Machine-learning estimates, not calculations

* ZrS(001) deposited on RuAl(100): ML-predicted r²SCAN+rVV10 work of separation 3.18 J/m^2
* P-31m Ta2N(10-10) on Fm-3m Pt(110): ML-predicted r²SCAN+rVV10 work of separation 4.92 J/m^2
* Mo2N(001) deposited on La2O2Se(0001): ML-predicted r²SCAN+rVV10 (remark: this method failed a lab check: work of separation) work of separation 1.27 J/m^2
* interface between K(110) and Sr-ended SrHfO3(010): ML-predicted r²SCAN+rVV10 (remark: this method failed a lab check: a work of adhesion's change between two substrates) work of separation 0.36 J/m^2